| compound | symmetry | system | functional | remark | result |
|---|---|---|---|---|---|
| LiAl(AsO4)(OH) | P-1 | - | ML-r²SCAN | - | low-frequency dielectric constant 7.6 |
| β-In0.25Ga1.75O3/β-AlIn0.5Ga0.5O3 on β-Al0.75In0.25GaO3(001) | - | - | an ML model of a dielectric-dependent hybrid with spin–orbit coupling | this method failed a lab check | VBO (β-In₀.₂₅Ga₁.₇₅O₃ relative to β-AlIn₀.₅Ga₀.₅O₃) -0.02 eV |
| CoSn2 on In2AsP(110) | - | - | ML-r²SCAN | - | interface energy per unit area 0.64 J m⁻² |
| monolayer molybdenum diselenide contacted by nickel ditelluride | - | - | ML-r²SCAN+rVV10 | - | work of adhesion W_adh for rigid separation 0.30 J m⁻² |
| PtRuS5 | P1 | - | ML-r²SCAN+rVV10 | - | effective mass of holes 1.15 mₑ |
| cadmium selenide/In₀.₃₇₅Al₀.₅Ga₀.₁₂₅Sb heterojunction on a (001) InP substrate | - | - | ML-HSE06 with spin–orbit coupling | this method failed a lab check | CBO (In₀.₃₇₅Al₀.₅Ga₀.₁₂₅Sb relative to CdSe) 1.00 eV |
| orthorhombic PdNi₂Rb₂S₄ | Fmmm, No. 69 | (101) surface | ML-r²SCAN | - | surface energy γ 0.29 J m⁻² |
| tetragonal CdSrRb₂I₆ | I4/m, No. 87 | - | ML-r²SCAN+rVV10 | - | electron band mass 0.42 mₑ |
| monoclinic TaCs₂F₇ | C2/c, No. 15 | - | ML-r²SCAN | - | electron band mass 26.0 mₑ |
| trigonal K₂Ca₂F₁₁ | P3₂, No. 145 | - | ML-r²SCAN+U | - | electron band mass 16.7 mₑ |
| amorphous Mg46Si45Al9 oxide | - | - | ML-HSE | a learned potential made the glass | predicted E_g including tail states 5.36 eV |
| CaₓPb₁₋ₓSnO₃ (x = 0.5)/BaₓSr₁₋ₓZrO₃ (x = 0.5) heterojunction on a (001) GdScO₃ substrate | - | - | an ML model of a dielectric-dependent hybrid with spin–orbit coupling | this method failed a lab check | CBO (Ba₀.₅Sr₀.₅ZrO₃ relative to Ca₀.₅Pb₀.₅SnO₃) 0.91 eV |
| melt-quenched amorphous HfZrAlYON (22.9 at.% Hf, 7.9 at.% Zr, 7.5 at.% Al, 1.2 at.% Y, 32.7 at.% O and 27.9 at.% N) | - | - | ML-r²SCAN+rVV10 | a learned potential made the glass | elastic modulus 159 GPa |
| monolayer phosphorene contacted by 1T-TaS₂ | - | - | ML-r²SCAN+rVV10 | - | work of adhesion W_adh for rigid separation 0.31 J m⁻² |
| MgPd5Al | P4/mmm | (111) surface | ML-r²SCAN | - | surface energy γ 1.51 J m⁻² |
| orthorhombic AgReTi₃Zr₃C₅ | Ima2, No. 46 | (100) surface | ML-BEEF-vdW, on RPBE's structures | - | BEEF-vdW hydrogen adsorption energy E_ads -1.00 eV |
| hexagonal BeLiKF₄ | P6₃, No. 173 | N substituting for Li | ML-HSE | further charges may be stable | trap level E_t − E_v (0/1−) 6.82 eV |
| WNi₄/gallium antimonide (110) interface | - | - | ML-r²SCAN | - | interface energy per unit area 0.66 J m⁻² |
| melt-quenched amorphous Si-S-Ga (39 at.% S and 13 at.% Ga, balance Si) | - | - | an ML model of a learned potential | - | mass density (ρ) 2.84 g cm⁻³ |
| platinum silicide (011) [Pnma]/germanium dioxide (100) [P4₂/mnm] interface | - | - | ML-r²SCAN+rVV10 with HSE06 band edges | this method failed a lab check | electron injection barrier -0.04 eV |
| rhombohedral ordered AcIn₀.₅Al₀.₅O₃ | R-3, No. 148 | - | ML-GW (G0W0@r²SCAN) | - | predicted E_g 5.96 eV |
| melt-quenched amorphous tungsten tellurium oxide (Te/(W+Te) = 0.47) | - | - | ML-r²SCAN | a learned potential made the glass | static relative permittivity ε_r 20.1 |
| melt-quenched amorphous tantalum silicon oxide (Ta₀.₈₃Si₀.₁₇O₂.₄₁₅) | - | - | ML-r²SCAN+rVV10 | a learned potential made the glass | formation energy per atom (E_form) -3.01 eV atom⁻¹ |
| cubic YF₃ | Pm-3m, No. 221 | neutral Y monovacancy, at the Y-rich extreme | ML-r²SCAN | - | ΔE_f 16.49 eV |
| Pt2Au | P-3m1 | - | ML-r²SCAN | - | bulk modulus B_0 228 GPa |
| V2RuSi6 | P6222 | (21-31) surface | ML-r²SCAN | - | surface energy γ 2.02 J m⁻² |
| hexagonal Sc₂SrN₃ | P6₃mc, No. 186 | (10-10) surface | ML-r²SCAN | - | surface energy γ 0.84 J m⁻² |
| 4H-SiC channel with an a-Sr₀.₇Al₀.₃Se₀.₈₄N₀.₂₁ dielectric | - | - | ML-r²SCAN with hybrid band edges | a learned potential made the glass; this method failed a lab check | electron injection barrier 0.08 eV |
| monoclinic Sr₂Sb₂CrO₈ | C2/c, No. 15 | - | ML-r²SCAN+U | - | bulk modulus B_0 83 GPa |
| Al0.5Ga0.5As0.25Sb0.75/In0.375Al0.4375Ga0.1875As on GaP(001) | - | - | ML-HSE06 with spin–orbit coupling | this method failed a lab check | VBO (Al₀.₅Ga₀.₅As₀.₂₅Sb₀.₇₅ relative to In₀.₃₇₅Al₀.₄₃₇₅Ga₀.₁₈₇₅As) 0.88 eV |
| SrₓPb₁₋ₓSnO₃ (x = 0.5)/silver tantalate heterojunction on a (001) BaTiO₃ substrate | - | - | an ML model of a dielectric-dependent hybrid with spin–orbit coupling | this method failed a lab check | CBO (AgTaO₃ relative to Sr₀.₅Pb₀.₅SnO₃) -0.14 eV |
| MoAl2 | Cmcm | (130) surface | ML-RPBE | - | E_ad of N using RPBE -0.94 eV |